Compound	Symmetry	Theory	Remark	Result
monoclinic Ba₅CrN₅	C2/m	ML-r2SCAN+rVV10	-	Θ_D 211 K
Pt(001) bonded to ZrC(001)	-	ML-r2SCAN+rVV10	this method failed a lab check	effective work of adhesion min(W_sep, 2γ_metal) 3.60 J m⁻²
P63/mmc Ti3AlC2(0001) on Fm-3m Li2Se(111)	-	ML-r2SCAN+rVV10	-	interface dipole barrier 3.17 eV
tetragonal Ba₃SnTe₄	P4/mmm	ML-r2SCAN+rVV10 and r2SCAN	-	I_IR of the strongest band 771 km/mol
P63/mmc LiO(11-20) on F-43m TbNiSb(110)	-	ML-r2SCAN+rVV10 with HSE06 band edges	4f levels left out	conduction band offset of LiO with respect to TbNiSb 1.34 eV
monoclinic K₂Y₂B₂TeO₁₀	P2₁/c	ML-r²SCAN	-	lattice vibrational free energy at 100 K 79.8 meV atom⁻¹
hexagonal In₂TeSe	P-6m2	ML-r2SCAN+rVV10 and r2SCAN	-	highest longitudinal piezoelectric charge constant d 0.3 pC/N
P-6m2 TaN(10-11) on P63/mcm Y5Ge3(0001)	-	ML-r2SCAN+rVV10	-	work function difference (TaN minus Y₅Ge₃) 1.36 eV
monoclinic Be₄Ta₂Si₃C₃	C2/c	ML-r²SCAN	-	interband ε_2 averaged over 800–2500 nm 23.7
Zn2InAgTe3Se	P-1	ML-r²SCAN	-	frequency of the strongest IR mode 184 cm-1
IrPt3	I4/mmm	ML-r²SCAN	-	DOS at E_F with SOC 1.41 per eV per atom
rhombohedral Zr₃Ni₂AuMn₃	R3c	ML-r²SCAN	-	ratio of bulk to shear moduli (K/G) 1.78